Machine-learning estimates, not calculations

Calculations on YB2(11-20)/Li(110) with estimated r²SCAN+rVV10 yield a W_sep of 1.68 J m⁻². With estimated r²SCAN+rVV10, we obtain for R-3m MoB2(01-12) on Fm-3m Pt(111) a W_sep of 4.24 J m⁻².